Estimates, from a fitted model

Columns: ML-estimated band-gap energy [eV]; ML-estimated average volume per atom [Å³]; ML-estimated compression modulus [gigapascals]
CuGa0.18In0.82Te2, 1.0, 29.0, 44
K1.98Rb0.02PdBr4, 1.8, 34.0, 13
Ag3SeBr0.23Cl0.77, 1.1, 22.1, 46
MnTe0.25Se0.75, 2.6, 25.5, 43
Cs1.2Rb4.8Dy21Se34Cl, 1.8, 29.6, 40
ZrBa2Se2Te2, 0.71, 33.0, 46
Cu2B2Se7, 1.5, 20.4, 34
Li2SrGeSe4, 2.5, 23.9, 36
CoN2Ti2O2, 1.2, 10.73, 200
Cu2Zn0.9Cd0.1SnS4, 1.5, 20.2, 70
Nd2C0.98I0.02N3F, 3.2, 15.50, 100
Cs3Sb0.2Bi1.8Br9, 2.6, 38.5, 13
Li3.44Ba0.56HgSe4HO0.5, 1.8, 20.7, 28
K3Na9P4Se3.2S12.8, 3.2, 24.1, 23
CoBaTeO, 1.2, 23.7, 48
YCl2O4, 3.8, 16.07, 36